Estimates, from a fitted model

For each compound: ML-estimated band gap [electron volts]; ML-estimated static dielectric constant
Al8S1.01Te13.99 is 1.6 12.3
Tl2Ge2Se8Hg3 [Aea2, #41] is 1.7 20.5
Na2Sc8Zn3S16 is 2.3 14.0
Sr2SmGaSe5 [Cmc21, #36] is 2.3 14.6
Ba0.9Ca1.1CoWO6 is 2.3 18.9
InP0.94Sb0.06 is 1.2 13.2
K2ZnSn3Se8 is 2.0 10.3
Cd2FeAgO0.7Se3.3 is 1.0 12.6
AgAsS3 is 2.0 11.2
MnGa2H7C5Cl is 3.4 5.3
Pd2Ti4(WO6)3 is 1.8 36.8
LuCsHgS3 is 3.1 12.9
Cs0.4K1.6SrTa2O7 is 3.8 37.6
ZnCu1.5Ag0.5SnSe4 is 1.0 12.2
CoBi2Cl2O11 is 3.2 14.2
CuAgSiS3 is 2.7 9.1